Estimates from a network trained on simulations for known or invented materials

ML-r2SCAN gives a neutral La vacancy in LaIrSi [P213] (La-rich) a formation energy before geometry optimization of 4.67 eV.

ML-r2SCAN predicts that a neutral Sn-site vacancy in SnTaS2 [R-3m] (Sn-rich chemical potentials) has a formation energy before geometry optimization of 0.54 eV.

ML-r2SCAN predicts that a neutral Bi vacancy in BaBi2Ta2O9 [Cmc21] (Bi-rich) has a formation energy before geometry optimization of 8.8 eV.

ML-r2SCAN+rVV10 gives a neutral Se-site vacancy in BeSe [Fm-3m] (Se-rich chemical potentials) a formation energy before geometry optimization of 4.54 eV.

ML-r2SCAN predicts that a neutral Rh-site vacancy in Sr13Rh14 [C2/m] (Rh-rich chemical potentials) has a formation energy before geometry optimization of 0.90 eV.

ML-r2SCAN predicts that a neutral Al-site vacancy in Ca2AlZn3Ag8 [P2_1/c] (Al-rich chemical potentials) has a formation energy before geometry optimization of 1.32 eV.

ML-r2SCAN gives a neutral vanadium-site vacancy in Cu3Au-type VPt3 (V-rich chemical potentials) a formation energy before geometry optimization of 2.11 eV.

ML-r2SCAN predicts that a neutral As vacancy in Ac2Cu3As8Pt2 [C2/c] (As-rich) has a formation energy before geometry optimization of 2.12 eV.

ML-r2SCAN predicts that a neutral Si-site vacancy in MnPdSi [P-62m] (Si-rich chemical potentials) has a formation energy before geometry optimization of 1.71 eV.

ML-r2SCAN predicts that a neutral O-site vacancy in Sc8Al3Ga8O21 [Pbam] (O-rich chemical potentials) has a formation energy before geometry optimization of 5.8 eV.

ML-r2SCAN predicts that a neutral Co vacancy in IrCo6Al5 [Cmmm] (Co-rich) has a formation energy before geometry optimization of 1.15 eV.

ML-r2SCAN predicts that a neutral Zr-site vacancy in Sr6ZnZr(GaO3)6 [R-3] (Zr-rich chemical potentials) has a formation energy before geometry optimization of 17.8 eV.